Estimates for ideal, clean interfaces

compound & method & remark & work of separation [J/m²] \\
\hline
RuAl(111) with a V(111) overlayer & estimated r2SCAN+rVV10 & - & 8.02 \\
Zn(0001)/K-terminated KMgF$_{3}$(001) (cubic perovskite structure) & estimated r2SCAN+rVV10 & this method failed a lab check: a work of adhesion's change between two substrates & 0.24 \\
Cmcm TaB(111) on I41/amd Sn(101) & estimated r2SCAN+rVV10 & - & 2.37 \\
NbGa$_{3}$(112) with a Bi$_{2}$Ir$_{2}$O$_{7}$(100) overlayer & estimated r2SCAN+rVV10 & - & 2.64 \\
P6/mmm SrPd5(0001) on P6/mmm CoSn(20-21) & estimated r2SCAN+rVV10 & - & 3.27 \\
SnSe$_{2}$(0001) with a CdTe(100) overlayer & estimated r2SCAN+rVV10 & - & 0.25 \\
NaInSe$_{2}$(10-14) with an AgAlS$_{2}$(101) overlayer & estimated r2SCAN+rVV10 & - & 0.4 \\
GaGeTe(0001) with a CuInSe$_{2}$(101) overlayer & estimated r2SCAN+rVV10 & - & 0.22 \\